A fitted model's guesses for real and hypothetical materials:

With ML-r²SCAN, we obtain for tetragonal PbCaC4O8 [I-4m2] a mean lattice thermal conductivity with one isotope of each element at 300 K by the Boltzmann equation in r2SCAN of 1.37 W/(m K). Calculations on wurtzite-stannite ZnCu2GeSe4 with ML-r²SCAN yield a mean lattice thermal conductivity with one isotope of each element at 300 K by the Boltzmann equation in r2SCAN of 5.8 W/(m K). With ML-r2SCAN+rVV10, we obtain for orthorhombic Sr9Sb3As2P [Pmmn] (for T = 300 K) an isotopically pure lattice thermal conductivity of 0.84 W/(m K). Calculations on rhombohedral IrLa2Rb2O7 [R-3c] (for T = 300 K) with ML-r²SCAN yield an isotopically pure lattice thermal conductivity of 2.53 W/(m K). Calculations on orthorhombic Ca2SiO4 [Pbam] (for T = 300 K) with ML-r²SCAN yield an isotopically pure lattice thermal conductivity of 7.7 W/(m K). With ML-r²SCAN, we obtain for BePt4S5 [P-4m2] (temperature: 300) a mean lattice thermal conductivity with one isotope of each element at 300 K by the Boltzmann equation in r2SCAN of 47 W/(m K). With ML-r²SCAN, we obtain for rhombohedral BiAl4Sb3 [R3m] (temperature: 300) a mean lattice thermal conductivity with one isotope of each element at 300 K by the Boltzmann equation in r2SCAN of 30.3 W/(m K). With ML-r²SCAN, we obtain for monoclinic InTlK2Se4 [P21/m] a mean lattice thermal conductivity with one isotope of each element at 300 K by the Boltzmann equation in r2SCAN of 0.62 W/(m K). With ML-r²SCAN, we obtain for monoclinic ZrBa2GeO6 [P21/c] (for T = 300 K) an isotopically pure lattice thermal conductivity of 4.5 W/(m K). With ML-r2SCAN+rVV10, we obtain for trigonal SbSiTe3 [P-31m] (for T = 300 K) an isotopically pure lattice thermal conductivity of 2.17 W/(m K). Calculations on cubic Mn2CuO4 [P4332] (for T = 300 K) with ML-r2SCAN+U yield an isotopically pure lattice thermal conductivity of 4.8 W/(m K). With ML-r²SCAN, we obtain for tetragonal SnBeAg2S4 [I-4] (for T = 300 K) an isotopically pure lattice thermal conductivity of 0.95 W/(m K). Calculations on tetragonal Mn2CaO4 [I41/amd] (for T = 300 K) with ML-r2SCAN+U yield an isotopically pure lattice thermal conductivity of 8.1 W/(m K). Calculations on monoclinic C5H6N4OS [C2/c] (for T = 300 K) with ML-r²SCAN yield an isotopically pure lattice thermal conductivity of 1.76 W/(m K). Calculations on monoclinic ordered Na2ZnTe1.5Se0.5 [C2] (for T = 300 K) with ML-r2SCAN+rVV10 yield an isotopically pure lattice thermal conductivity of 0.75 W/(m K). With ML-r²SCAN, we obtain for orthorhombic SnTi2SrO6 [Fmm2] a mean lattice thermal conductivity with one isotope of each element at 300 K by the Boltzmann equation in r2SCAN of 3.14 W/(m K). With ML-r²SCAN, we obtain for cubic Au2Sn4Co3Nb3Cs2 [F-43m] (for T = 300 K) an isotopically pure lattice thermal conductivity of 3.03 W/(m K). Calculations on hexagonal CoCuS2 [P63/mmc] (for T = 300 K) with ML-r²SCAN yield an isotopically pure lattice thermal conductivity of 31.7 W/(m K). With ML-r²SCAN, we obtain for orthorhombic PuScK2O6 [I212121] a mean lattice thermal conductivity with one isotope of each element at 300 K by the Boltzmann equation in r2SCAN of 2.76 W/(m K). Calculations on chalcopyrite BeGeP2 with ML-r²SCAN yield a mean lattice thermal conductivity with one isotope of each element at 300 K by the Boltzmann equation in r2SCAN of 78 W/(m K). Calculations on Mg11SnAs8 [P21] (temperature: 300) with ML-r2SCAN+rVV10 yield a mean lattice thermal conductivity with one isotope of each element at 300 K by the Boltzmann equation in r2SCAN of 1.18 W/(m K). With ML-r2SCAN+rVV10, we obtain for rhombohedral ordered Mg0.5Cd0.5Be3Te4 [R3m] (for T = 300 K) an isotopically pure lattice thermal conductivity of 13.3 W/(m K). With ML-r²SCAN, we obtain for monoclinic GaNdBa8Te4O19 [C2/m] (for T = 300 K) an isotopically pure lattice thermal conductivity of 1.02 W/(m K). With ML-r²SCAN, we obtain for BaY2PdO5 [P4/mbm] (at 300 K) an isotopically pure lattice thermal conductivity of 3.18 W/(m K).